## KGe₂AlTe₄ [I-42m, tetragonal]
ML-r²SCAN+rVV10 results
cohesive energy: 3.3 eV/atom